- B7N5 (P21/m): ML-PBE0 volume 9.06 Å³/atom
- ZnFe2Co2PdRh2C2 (Pmn21): ML-DFT (r2SCAN) Poisson ratio 0.337
- SrTi2F10 (C2/c): ML-hybrid DFT (HSE06) estimated least direct gap with spin-orbit coupling 6.22 eV
- AlHf₃C (Cmcm): ML-DFT (r2SCAN) isochoric specific heat at 298 K 0.188 J/(g K)
- Sc₂AgAl₃Y₃ (P6̄2m): ML-DFT (r2SCAN) cohesive energy 4.21 eV/atom
- CaBa₅Te₆ (C2/m): ML-r²SCAN+rVV10 distance to the next conduction band 0.46 eV
- strontium orthogermanate (Fddd): ML-DFT (r2SCAN) mean longitudinal polar phonon 52.7 meV
- CuAg₂La₃ (P4/mmm): ML-DFT (r2SCAN) width of hyperbolic range 0.000 eV